Machine-learning estimates, not calculations

Calculations on P6/mmm AlB2(10-12) on I-42d CdSiAs2(101) with ML-predicted r²SCAN+rVV10 (remark: this method failed a lab check: work of separation) yield an ideal work of separation (W_sep) of 0.91 J m⁻². Calculations on orthorhombic OsP₂(101)/cubic Li₂S(110) with ML-predicted r²SCAN+rVV10 yield an ideal work of separation (W_sep) of 0.87 J m⁻². With ML-predicted r²SCAN+rVV10, we obtain for cubic Ni₃Si(111)/tetragonal CuGaS₂(101) (remark: this method failed a lab check: work of separation) an ideal work of separation (W_sep) of 1.55 J m⁻². Calculations on cubic Ag(100)/cubic Mo₃Ge(110) with ML-predicted r²SCAN+rVV10 yield an ideal work of separation (W_sep) of 2.8 J m⁻². Calculations on P4/nmm LaSF(101) on Fdd2 Sr3P4(110) with ML-predicted r²SCAN+rVV10 yield an ideal work of separation (W_sep) of 0.99 J m⁻². Calculations on CuZn(110) on SrO(001) (rock salt structure) with ML-predicted r²SCAN+rVV10 (remark: this method failed a lab check: a work of adhesion's change between two substrates) yield a separation work of 0.9 J m⁻². With ML-predicted r²SCAN+rVV10, we obtain for hexagonal Tm(0001)/cubic SrMg(100) an ideal work of separation (W_sep) of 1.79 J m⁻². With ML-predicted r²SCAN+rVV10, we obtain for P63/m Ba4Ta2O9(0001) on Fddd Ag2SO4(001) an ideal work of separation (W_sep) of 0.71 J m⁻².